{"compound": "TiSe2 (0001) on RbCl (100), fit 2", "method": "ML-r2SCAN+rVV10 with HSE06 band edges", "remark": "this method failed a lab check", "n-type barrier height [eV]": 4.5}
{"compound": "I4/mcm TiSb2(110) on Pn-3m Cu2O(111)", "method": "ML-r2SCAN+rVV10 with HSE06 band edges", "remark": "this method failed a lab check", "n-type barrier height [eV]": 0.7}
{"compound": "PtTe2 (0001) on ScF3 (100)", "method": "ML-r2SCAN+rVV10 with HSE06 band edges", "remark": "this method failed a lab check", "n-type barrier height [eV]": 1.5}
{"compound": "Au (100) on Ca3PN (100)", "method": "ML-r2SCAN+rVV10 with HSE06 band edges", "remark": "this method failed a lab check", "n-type barrier height [eV]": 1.5}
{"compound": "Cu3Sn (100) on tetragonal HfO2 (001)", "method": "ML-r2SCAN+rVV10 with HSE06 band edges", "remark": "this method failed a lab check", "n-type barrier height [eV]": 1.8}
{"compound": "Nb2C (100) on SnSe (111) [Cmcm]", "method": "ML-r2SCAN+rVV10 with HSE06 band edges", "remark": "this method failed a lab check", "n-type barrier height [eV]": 0.1}
{"compound": "V3Sn (100) on K3Sb (0001)", "method": "ML-r2SCAN+rVV10 with HSE06 band edges", "remark": "this method failed a lab check", "n-type barrier height [eV]": -0.2}
{"compound": "NiSi (001) on BeAl2O4 (100)", "method": "ML-r2SCAN+rVV10 with HSE06 band edges", "remark": "this method failed a lab check", "n-type barrier height [eV]": 4.4}